* cubic Laves phase SrIr2: ML-DFT-PBEsol incompressibility 166 GPa
* PuTa14Se4S4 (P4mm): ML-DFT-r2SCAN incompressibility 77 GPa
* Y2CuSn2 (C2/m): ML-DFT-r2SCAN incompressibility 77 GPa
* LiCu2O3 (Immm): ML-DFT-r2SCAN incompressibility 133 GPa